Approximate values: calculated results with some random noise added.

In the case of rhombohedral Ba2PCl (10-14)/trigonal Si3N4 (10-10), the valence band offset ΔE_v (positive if lower in Si3N4) from approximate r²SCAN+rVV10 with HSE06 band edges is 1.9 eV.
The valence band offset ΔE_v (positive if lower in RbSmS2) that approximate r²SCAN+rVV10 with HSE06 band edges assigns to P63/mmc LaSeF(0001) on R-3m RbSmS2(0001) (remark: 4f levels left out) is 0.57 eV.
Within the approximate r²SCAN+rVV10 with HSE06 band edges approximation, the valence band offset ΔE_v (positive if lower in Ba2TiO4) for Fddd Sc2S3(001) on P21/c Ba2TiO4(10-1) takes the value about 1.38 eV.
Estimated valence band offset ΔE_v (positive if lower in HfSe2) for hexagonal BaAgSb (0001)/trigonal HfSe2 (0001) (approximate r²SCAN+rVV10 with HSE06 band edges): about 1.66 eV.
This section concerns cubic GaN (110)/tetragonal BaTiO3 (110), whose valence band offset ΔE_v (positive if lower in BaTiO3) in approximate r²SCAN+rVV10 with HSE06 band edges is 1.51 eV.
The predicted valence band offset ΔE_v (positive if lower in K2Pt) for cubic Cs2GeF6 (111)/cubic K2Pt (111), using approximate r²SCAN+rVV10 with HSE06 band edges, is about -6.67 eV.
Property: valence band offset ΔE_v (positive if lower in AlGaAs2); system: Fd-3m ZnFe2O4(100) on P-4m2 AlGaAs2(100) [zincblende (110)]; approximate r²SCAN+rVV10 with HSE06 band edges value: -1.42 eV.
For tetragonal AlInP2 (100) [zincblende (110)]/orthorhombic SrCO3 (001), the approximate r²SCAN+rVV10 with HSE06 band edges valence band offset ΔE_v (positive if lower in SrCO3) is about 2.0 eV.
Evaluating the valence band offset ΔE_v (positive if lower in Y2SiO5) for rhombohedral Al2O3 (0001)/monoclinic Y2SiO5 (11-1) with approximate r²SCAN+rVV10 with HSE06 band edges gives -0.12 eV.
Within the approximate r²SCAN+rVV10 with HSE06 band edges approximation, the valence band offset ΔE_v (positive if lower in TlBr) for P6222 CrSi2(10-10) on Pm-3m TlBr(110) takes the value 0.76 eV.
Next is Ia-3 Sc2O3(110) on Pm-3m CsPbF3(110), where approximate r²SCAN+rVV10 with HSE06 band edges puts the valence band offset ΔE_v (positive if lower in CsPbF3) at -1.3 eV.
In approximate r²SCAN+rVV10 with HSE06 band edges, the valence band offset ΔE_v (positive if lower in P2O5) associated with R-3m KPrO2(10-14) on Pnma P2O5(100) (remark: 4f levels left out) is 6.05 eV.
For the valence band offset ΔE_v (positive if lower in La2Hf2O7) for cubic C (110)/cubic La2Hf2O7 (110), the approximate r²SCAN+rVV10 with HSE06 band edges value is about 0.8 eV.
According to approximate r²SCAN+rVV10 with HSE06 band edges, the valence band offset ΔE_v (positive if lower in SrSnO3) for tetragonal LaOF (001)/orthorhombic SrSnO3 (010) equals 0.96 eV.
For cubic AlAs (110)/rhombohedral AlF3 (10-14), the valence band offset ΔE_v (positive if lower in AlF3) at the approximate r²SCAN+rVV10 with HSE06 band edges level of theory is 7.16 eV.
The valence band offset ΔE_v (positive if lower in PrOCl) that approximate r²SCAN+rVV10 with HSE06 band edges assigns to R-3 CaPdF6(11-20) on P4/nmm PrOCl(001) (remark: 4f levels left out) is -3.03 eV.
The table lists the approximate r²SCAN+rVV10 with HSE06 band edges valence band offset ΔE_v (positive if lower in AlP) for Pm-3m SrTiO3(110) on F-43m AlP(110) as -2.24 eV.
